# Approximate values from a learned model for possibly hypothetical materials

[ML-DFT-r2SCAN] Al2B8Sb5As5 in C2, (111) surface: surface energy per unit area = 1.12 J m⁻²
[ML-DFT-r2SCAN] chromium hafnium nitride CrHfN in No. 129, (110) slab: work function = 3.70 eV
[ML-DFT-r2SCAN] lead yttrium zirconium oxide PbY2ZrO6 in No. 146: electronic part of the relative permittivity (εel) = 4.59
[ML-DFT-r2SCAN] zirconium rubidium nitride Zr3RbN in No. 63, (011) slab: surface energy per unit area = 0.78 J m⁻²